Si₀.₃₇B₀.₃₇Al₀.₂₆O₁.₅₆N₀.₀₈ glass
functional: ML-r²SCAN+rVV10
remark: a learned potential made the glass
mass density ρ_m: 2.25 g/cm3

WO₂N₀.₆₇ glass
functional: ML-r²SCAN+rVV10
remark: a learned potential made the glass
mass density ρ_m: 6.79 g/cm3

ZnO–In₂O₃–Ga₂O₃–SnO₂ glass (46.3 mol% ZnO, 22.4 mol% In₂O₃, 13.6 mol% Ga₂O₃, 17.7 mol% SnO₂)
functional: ML-r²SCAN+rVV10
remark: a learned potential made the glass
mass density ρ_m: 6.18 g/cm3

Ge₃₉Te₃₇Se₂₄ glass (at.%)
functional: ML-r²SCAN+rVV10
remark: a learned potential made the glass
mass density ρ_m: 5.05 g/cm3